ML-r2SCAN+rVV10 with HSE06 band edges gives the ZnSe (110) (F-43m)/GaP (100) (F-43m) heterointerface a ΔEv (ZnSe relative to GaP) of -0.31 eV. ML-r2SCAN+rVV10 with HSE06 band edges gives Immm Li2PdO2(011) on Aem2 Bi2TeO5(100) a ΔEv (Li₂PdO₂ relative to Bi₂TeO₅) of 0.84 eV. ML-r2SCAN+rVV10 with HSE06 band edges gives the Al₄C₃ (0001) (R-3m)/PbSe (111) (Fm-3m) heterointerface a ΔEv (Al₄C₃ relative to PbSe) of -0.67 eV. ML-r2SCAN+rVV10 with HSE06 band edges gives the BaSe (100) (Fm-3m)/RhF₃ (10-14) (R-3c) heterointerface a ΔEv (BaSe relative to RhF₃) of 0.99 eV. ML-r2SCAN+rVV10 with HSE06 band edges predicts that Pmn21 Cu2ZnSiS4(110) on Immm CsS(101) has a ΔEv (Cu₂ZnSiS₄ relative to CsS) of -0.15 eV. ML-r2SCAN+rVV10 with HSE06 band edges gives the MoS₂ (0001) (P6₃/mmc)/BaSnO₃ (110) (Pm-3m) heterointerface a ΔEv (MoS₂ relative to BaSnO₃) of 1.99 eV. ML-r2SCAN+rVV10 with HSE06 band edges predicts that F-43m AlSb(110) on P4/nmm BiOF(001) has a ΔEv (AlSb relative to BiOF) of 3.75 eV. ML-r2SCAN+rVV10 with HSE06 band edges predicts that the LiCl (100) (Fm-3m)/ZrO₂ (101) (P4₂/nmc) heterointerface has a ΔEv (LiCl relative to ZrO₂) of 0.12 eV. ML-r2SCAN+rVV10 with HSE06 band edges gives the Mg₄Nb₂O₉ (0001) (P-3c1)/MgSe (100) (Fm-3m) heterointerface a ΔEv (Mg₄Nb₂O₉ relative to MgSe) of -2.59 eV. ML-r2SCAN+rVV10 with HSE06 band edges gives the FeGa₃ (001) (P4₂/mnm)/La₂O₂Se (0001) (P-3m1) heterointerface a ΔEv (FeGa₃ relative to La₂O₂Se) of 1.38 eV. ML-r2SCAN+rVV10 with HSE06 band edges gives the WSe₂ (0001) (P6₃/mmc)/Zn₃P₂ (001) (P4₂/nmc) heterointerface a ΔEv (WSe₂ relative to Zn₃P₂) of -0.90 eV. ML-r2SCAN+rVV10 with HSE06 band edges predicts that the SrZn₂As₂ (0001) (P-3m1)/K₂O (110) (Fm-3m) heterointerface has a ΔEv (SrZn₂As₂ relative to K₂O) of 1.74 eV.